Estimates, from a fitted model

For each compound: ML-estimated band gap [eV]; ML-estimated total thermal conductivity [W m⁻¹ K⁻¹]
Tl0.45Na0.475K0.025InS2 2.27 0.88
Na₅AlSe₄ (P2₁/m) 3.08 1.24
Rb₂Ta₀.₈AgP₀.₂S₄ 2.57 0.61
Cs3CdBr4.6I0.4 4.41 0.432
Cs₀.₉₉Rb₀.₀₁SbS₂ 2.49 0.88
Ba₃Mn₂O₇ 1.67 1.60
KSmSiSe₄ 2.60 0.95
Mg₁.₇Zn₀.₃Sn₂P₃As 1.63 3.33
Cs₃Bi₂P₃O₁₂ 3.74 1.13
Al₀.₂₈In₀.₂₇₂Ga₀.₄₀₈C₀.₀₄N 2.97 11.3
Na2SrSiSe4 3.34 1.08
As₀.₇₅Rh₀.₆₇Se₁.₂₅ 0.87 5.6
CdBRhO₄ (Pnma) 2.39 4.91
RbAlH4C4O10 4.72 1.81
Y₃ErMg₄O₁₀ 5.94 2.67
AgAl₀.₉₈Ga₀.₀₂Te₂ 2.19 1.15
NaSe₁.₉S₀.₁ 1.93 0.74
Tb₂.₉₂Sm₀.₀₈Ga₅O₁₂ 4.74 6.3
Ge₀.₁Pb₀.₉₂Se₀.₉S₀.₀₈ 0.29 0.89
Rb₄Ge₂.₅₅Si₀.₄₅B₆O₁₇ 5.55 2.49
V₂AgPSe₁₀ 1.06 0.89
Ca₀.₉₉Zn₀.₀₁O (R3̄m) 6.86 17.7
Na2TiCu2S4 1.81 1.39
Rb₂HfCl₆ 5.25 0.88
Tm2As2O7 4.85 3.83
Cd₁.₉Zn₀.₁P₃Cl 1.91 1.78
Na₀.₁₃Cu₀.₈₇In₅S₈ (Fd3̄m) 1.48 2.31
Ba3As3ClO10 4.87 1.81
NiSnO₃ 2.75 10.3
MgTl₄Se₃ 1.02 0.459
Sr₂MgCl₂O₂ 5.61 2.14
Cd₃As₁.₆P₀.₄ 0.12 1.52